Q: What does ML-r²SCAN+rVV10 give for AgBaSe₃Y in P2₁/m, No. 11?
A: The elastic constant (C66) is 33.5 GPa.